Estimates, from a fitted model

# ML-estimated a lattice parameter [Å]; ML-estimated Debye temperature [K]
EuIrP (space group I41md) = 4.751 238
SrFe2As1.83P0.17 (space group I4/mmm) = 3.935 274
CuF2MnO3Ru (space group P63/m) = 5.813 366
As2MgSn (space group I-42d) = 6.087 265
W0.8Sb0.2O2.941 (space group P4/nmm) = 6.42 388
Al3Mn3Ni3V (space group Fm-3m) = 6.68 462
Gd2Fe1.67Cd0.97Mg0.03 (space group P4/mbm) = 8.65 219
CoCs5O2Se (space group P4/mmm) = 7.53 121
N2NiOSr3 (space group P4/mmm) = 4.018 337
Br6K2NiO12Pb (space group Fm-3) = 10.10 201
Pr7Ni0.57Ge7.43In6 (space group P6/m) = 8.15 236
InO7SbY2 (space group Fd-3m) = 10.92 515
CdCu2OsS6 (space group Fm-3m) = 8.00 258
ClNNi2 (space group I41/amd) = 3.544 316
LiNi0.24Mn1.76O4 (space group P4332) = 8.40 508
Nb5Si3O12F (space group P63/m) = 10.47 513
Ba5In3 (space group I4/mcm) = 9.82 127
LaMnPd4 (space group P6/mmm) = 5.089 258
BPt2Tb (space group P6222) = 6.180 251
Mn2NiGe (space group P63/mmc) = 4.973 372
Er4Fe0.67Ga11.52S0.48 (space group Im-3m) = 9.46 311
As2O3S2 (space group I-4c2) = 10.27 210
Ho2RhSn3 (space group P-62c) = 8.81 251
IrMgSn4 (space group I4/mcm) = 7.63 266
AlCe2 (space group I4/mcm) = 7.93 181
C3Mo5Ni2 (space group R-3m) = 4.226 504
NaFe3Se6 (space group P-3m1) = 6.58 189
AlBaI6 (space group R-3m) = 9.60 105
Cr6O12W (space group R-3) = 5.919 610
CMn3N (space group Pm-3m) = 3.638 548
Bi3Cs25O18 (space group P-3) = 9.66 134
ErAl9Co4Si6 (space group P42/nmc) = 7.63 556